Machine-learning estimates, not calculations

We ran ML-HSE06 on In at a Hf site paired with La on the Hf site in monoclinic HfO2 and found that its binding energy (positive if they attract) (between neutral defects) is 1.25 eV.
We ran ML-estimated HSE06 on Li on Zr's site next to interstitial O in HfZrO4 (space group Pc) (an ordered alloy) and found that its E_B (neutral) is 1.77 eV.